# Estimates from a network trained on simulations for materials that may not exist

formula  symmetry  theory  hole density of states mass [m_e]
C8H16CuF6P4O4Mn  P2/c  ML-r2SCAN+rVV10  13
Ti2S3O12  P63, #173  ML-r2SCAN+U  14
BaSr3Sn12S16  Cm  ML-r2SCAN+rVV10  0.8
Ba4Ti3SnTeO15  P312  ML-DFT-r2SCAN  7
SnTl2I3F  Amm2, #38  ML-r2SCAN+rVV10  0.6
WCa2Na3O6  C2/m, #12  ML-DFT-r2SCAN  16
ScOCl  P-1  ML-r2SCAN+rVV10  5
Co2EuNa3K2S2O12  P21, #4  ML-r2SCAN+U  15